Estimates, from a fitted model

Columns: ML-estimated volume per atom [Å³/atom]; ML-estimated formation enthalpy per atom [eV/atom]; ML-estimated hardness [GPa]; ML-estimated bulk modulus B [GPa]; ML-estimated linear thermal expansion coefficient [10⁻⁶/K]
LiPSb2O8 11.76 -1.98 6.7 80 9.4
Ni0.92Pd0.08 11.25 -0.02 1.35 190 12.9
ZnTe3H7C2NO8 12.14 -0.90 1.36 25 23.1
RbInSiO4 15.27 -2.51 5.2 67 10.7
K2Ba2PdBr8 34.5 -1.88 0.77 17 31.2
Zr1.26Ti0.74O4 11.27 -3.57 9.2 160 7.6
Lu2SrB4O10 [P21/c] 10.80 -3.24 9.2 130 8.0
RbCaH8As3O13 12.15 -1.54 1.87 32 21.0
Ga2As4C6NO14 16.06 -1.17 3.17 24 15.9
RbTmMnTe3 34.2 -1.20 1.27 22 20.0
Cr2P3H3O9 11.82 -1.97 5.8 42 16.1
Zn2P2H5C3F3 12.45 -0.70 2.29 17 21.9
KZnAsO4 15.78 -1.87 3.04 40 16.6
CsNdZnO3 17.62 -2.56 4.59 76 14.5
Hf3InO 17.56 -1.29 7.3 150 9.5
NaCo2H3Cr2O8 9.60 -1.65 6.0 90 12.2
BaHfSe3 27.6 -1.88 2.32 62 12.7
Cs2CdSe2 38.1 -1.19 0.75 18 24.8
Ce2.9Pr0.1Co4Sn13 22.1 -0.41 3.54 80 15.0
RbCeP2S6 25.2 -1.23 2.12 25 18.1
Mn3N7 12.44 0.19 5.5 66 17.9
ScNi3B2 10.45 -0.55 15.4 200 10.3
GaVSbO6 10.43 -2.08 12.4 210 6.7
TbI2 35.9 -1.50 1.03 21 24.4
AgNaF2 [C2/c] 13.88 -2.02 0.82 55 28.4
NiTiF6 12.72 -3.06 3.55 20 20.7
HfGeS4 21.8 -1.09 3.42 44 9.5
Sb2Pd3S2 19.46 -0.47 2.80 76 12.7
Na2Sb2Se5 27.5 -0.58 0.65 23 24.9
Sb(CW)2 13.58 0.02 11.5 180 6.4
HNiBP2O11 12.08 -1.74 5.9 30 16.8
ScPFe 14.19 -1.13 9.4 140 11.4